Estimated by a model fitted to DFT

With ML-estimated r2SCAN, we obtain for P migration by the vacancy mechanism in GaN (space group P63mc) (wurtzite, on N's site, paired with a vacancy of N, charge +3) a migration barrier of 3.13 eV.

With surrogate r2SCAN, we obtain for interstitial titanium diffusion in Ga1 Sb1 (space group No. 216) (zinc-blende, q=+1) a migration barrier of 1.37 eV.

With ML-estimated r2SCAN, we obtain for diffusion of the $\mathrm{C_{Ni}}$-$\mathrm{V_{Ni}}$ complex in Ni (space group No. 225) (fcc) a migration barrier of 1.17 eV.

Calculations on Ge migration by the interstitial mechanism in In2O3 (space group Ia-3) (bixbyite, charge +2) with ML-predicted r2SCAN yield a migration barrier of 1.42 eV.

With ML-r2SCAN, we obtain for Ru migration by the interstitial mechanism in Al2O3 (space group C2/m) (θ-phase, charge +2) a migration barrier of 1.11 eV.

Calculations on diffusion of the $\mathrm{Se_{Si}}$-$\mathrm{V_{Si}}$ complex in Si2 Ti1 (space group No. 70) (C54) with estimated r2SCAN yield a migration barrier of 1.02 eV.

Calculations on interstitial silver diffusion in Ge1 O2 (space group No. 152) (α-quartz, q=+2) with ML-r2SCAN yield a migration barrier of 0.25 eV.

With surrogate r2SCAN, we obtain for Sb migration by the interstitial mechanism in Ge (space group Fd-3m) (diamond-cubic, charge +2) a migration barrier of 1.34 eV.

With surrogate r2SCAN, we obtain for diffusion of the $\mathrm{Mo_{Si}}$-$\mathrm{V_{Si}}$ complex in C1 Si1 (space group No. 216) (3C, q=+1) a migration barrier of 5.37 eV.

With ML-predicted r2SCAN, we obtain for diffusion of the $\mathrm{W_{C}}$-$\mathrm{V_{C}}$ complex in C1 Ti1 (space group No. 225) (rock-salt) a migration barrier of 4.76 eV.

With ML-estimated HSE06, we obtain for interstitial chlorine diffusion in Mg1 O1 (space group No. 225) (rock-salt, q=+1) a migration barrier of 1.51 eV.

With ML-predicted HSE06, we obtain for interstitial potassium diffusion in In1 P1 (space group No. 216) (zinc-blende, q=+1) a migration barrier of 1.18 eV.

Calculations on Pd migration by the interstitial mechanism in WS2 (space group P63/mmc) (bulk 2H, charge 0) with ML-r2SCAN yield a migration barrier of 0.84 eV.

Calculations on interstitial antimony diffusion in O1 Sn1 (space group No. 129) (tetragonal, q=+5) with ML-estimated HSE06 yield a migration barrier of 1.58 eV.

Calculations on diffusion of the $\mathrm{Br_{Te}}$-$\mathrm{V_{Te}}$ complex in Te1 Zn1 (space group No. 216) (zinc-blende, q=+3) with ML-predicted HSE06 yield a migration barrier of 1.37 eV.

With estimated HSE06, we obtain for I migration by the interstitial mechanism in BN (space group P63/mmc) (hexagonal, charge +3) a migration barrier of 0.83 eV.